Machine-learning estimates, not calculations

estimated r2SCAN+rVV10 predicts that the Cu(111)/Rb2O(110) interface (remark: this method failed a lab check: work of separation) has a work of separation W_sep of 0.9 J m-2.